Machine-learning estimates, not calculations

compound; method; remark; work of separation [J/m²]
tetragonal Hf3Si2(100) on tetragonal YSi2(101); ML-r2SCAN+rVV10; -; 2.97
hexagonal YCu5(0001) on cubic InP(100); ML-r2SCAN+rVV10; this method failed a lab check: work of separation; 2.63
fcc Ag(111) on tetragonal NbPd3(112); ML-r2SCAN+rVV10; -; 3.07
C2/m NbTe2(10-1) on P63/mmc Hf(10-10); ML-r2SCAN+rVV10; -; 1.84
fergusonite NdNbO4(010) on orthorhombic InPO4(011); ML-r2SCAN+rVV10; -; 1.17
Zn(0001) in contact with LiTaO3(11−20) (lithium niobate type); ML-r2SCAN+rVV10; this method failed a lab check: a work of adhesion's change between two substrates; 0.57
β′-TaRu(101) on zircon-type CaCrO4(100); ML-r2SCAN+rVV10; this method failed a lab check: work of separation; 2.7
P63/mmc Pt2Si3(0001) on P63/mmc Zr2InN(0001); ML-r2SCAN+rVV10; -; 4.13
fcc Pd(111) on tetragonal TaAs(001); ML-r2SCAN+rVV10; -; 5.42
R-3c InBO3(10-11) on P42/n Ag4SiO4(110); ML-r2SCAN+rVV10; -; 1.36
monoclinic NbSe3(10-1) on tetragonal Ba2ZnN2(110); ML-r2SCAN+rVV10; this method failed a lab check: work of separation; 0.66
trigonal GeO2(10-11) on tetragonal Rb2CaH4(001); ML-r2SCAN+rVV10; -; 1.21
hexagonal Nb2GaC(0001) on cubic SrF2(110); ML-r2SCAN+rVV10; this method failed a lab check: work of separation; 0.55
B20 PdGa(110) on trigonal SnSe2(0001); ML-r2SCAN+rVV10; this method failed a lab check: work of separation; 1.09
Pmmn RuB2(110) on I41/a BaWO4(001); ML-r2SCAN+rVV10; this method failed a lab check: work of separation; 0.84
I4/mcm Nb5Ge3(110) on Pca21 HfO2(100); ML-r2SCAN+rVV10; this method failed a lab check: work of separation; 2
Pm-3n Mo3Si(100) on Pn-3m Ag2O(100); ML-r2SCAN+rVV10; this method failed a lab check: work of separation; 3.9
hexagonal Mg(10-10) on orthorhombic BaCl2(001); ML-r2SCAN+rVV10; this method failed a lab check: work of separation; 0.34
Os(0001) in contact with Al2O3(11−20) (corundum structure); ML-r2SCAN+rVV10; this method failed a lab check: a work of adhesion's change between two substrates; 1.51
rhombohedral Sb(0001) on cubic ScAs(100); ML-r2SCAN+rVV10; -; 0.63
Al(111) in contact with Mo5Si3(101) (W5Si3 type); ML-r2SCAN+rVV10; this method has passed no lab check, and failed one on pairs that react; 3.33
cubic ZnSe2(110) on tetragonal Bi2O2Te(103); ML-r2SCAN+rVV10; -; 0.53
P4/nmm TaMoN(001) on Pnma TiSi(210); ML-r2SCAN+rVV10; -; 1.68
MoSi2-type TaNi2(110) on orthorhombic ZrPtGe(001); ML-r2SCAN+rVV10; -; 4.04
R-3m UO2F2(0001) on C2/m AlNbO4(001); ML-r2SCAN+rVV10; -; 0.29
Fm-3m Pd(111) on Pm-3m YPd3(111); ML-r2SCAN+rVV10; -; 3.49
P63/mmc Zr(10-11) on F-43m TaRuSb(100); ML-r2SCAN+rVV10; this method failed a lab check: work of separation; 3.23
C2/m TaAs2(10-1) on I4/mmm In(001); ML-r2SCAN+rVV10; -; 1.03
R-3m Bi4Se3(0001) on R-3 La4Ti3O12(0001); ML-r2SCAN+rVV10; this method failed a lab check: work of separation; 0.37
fcc Cu(111) on scheelite-type CaZnF4(101); ML-r2SCAN+rVV10; this method failed a lab check: work of separation; 0.77
P4/mmm CoPt(100) on Pm-3m PrHg(111); ML-r2SCAN+rVV10; -; 3.75
Ni(001) in contact with InTaO4(010) (wolframite type); ML-r2SCAN+rVV10; this method failed a lab check: a work of adhesion's change between two substrates; 1.94